A fitted model's guesses for possibly hypothetical materials:

Formula; Symmetry; System; Theory; Surface energy γ [J/m2]
Ag3Zn13; Im-3m; (211) surface; ML-r²SCAN; 0.91
Fe₃MgO₉Sr₂Y(110); P2₁3, No. 198; -; ML-r2SCAN+U; 1.25
CuFe₆Ni(011̄8); R3̄m, No. 166; -; ML-r²SCAN; 2.32
GeRu2O5; P21/c; (210) surface; ML-r²SCAN; 1.45
C₄Nb₄Zr(110); I4/m, No. 87; -; ML-r²SCAN; 2.53
Cs2LiNdBr6; Fm-3m; (100) surface; ML-r2SCAN+rVV10; 0.26
AgPbBiAl; P4/mmm; (102) surface; ML-r2SCAN+rVV10; 0.51
Ti3Nb2Ir; Cmmm; (021) surface; ML-r2SCAN+rVV10; 2.60
Y3TiAl3Ge2; P-62m; (11-21) surface; ML-GGA-PBEsol; 1.40
Rh₅Zn(131); Cmmm, No. 65; -; ML-r²SCAN; 1.98
BaRbSb(101̄1); P6₃/mmc, No. 194; -; ML-r2SCAN+rVV10; 0.48
YSc2ZrO; P4/mmm; (113) surface; ML-r²SCAN; 1.37
La2Ti2O7; Amm2; (010) surface; ML-r²SCAN; 1.06
AlRa₂(331); Fm3̄m, No. 225; -; ML-r²SCAN; 0.33
CrN₂Sc(101̄1); R3̄m, No. 166; -; ML-r²SCAN; 2.67
Zr2TaSn2; P4/mbm; (301) surface; ML-r²SCAN; 1.61
B₂NiRh₅Zn₂(211); P4/mbm, No. 127; -; ML-r²SCAN; 2.08
CsCuInSe3; P4cc; (210) surface; ML-r²SCAN; 0.21
YbNi2B2C; I4/mmm; (101) surface; ML-r²SCAN; 2.16
F₄O₅P₂Th(100); P2₁/m, No. 11; -; ML-r2SCAN+rVV10; 0.21
Ag₆InSr₂(010); Cmcm, No. 63; -; ML-r²SCAN; 0.73
Ba₂O₅Sb₂(121); Pnma, No. 62; -; ML-r²SCAN; 0.39
FHfN(010); Pmmn, No. 59; -; ML-r²SCAN; 0.51
La13AlZnIn3Ga6Ir; P-3m1; (11-20) surface; ML-r²SCAN; 0.88